Machine-learning estimates, not calculations

{"compound": "cubic InTe(100) grown on trigonal Te(10-10)", "method": "ML-predicted r2SCAN+rVV10", "remark": "this method failed a lab check: work of separation", "W_sep [J/m²]": 0.38}